Estimated by a model fitted to DFT

Compound, System, Method, Remark, Result
monoclinic hafnium oxide, substitutional In on the Hf site adjacent to an O self-interstitial, estimated DFT-HSE06, shallow levels aren't counted, ε(0/-) − Ev 1.29 eV
3C-silicon carbide, "Nb–vacancy pair moving on the Si sublattice, q=+4", ML-estimated DFT-r2SCAN, -, migration barrier 5.36 eV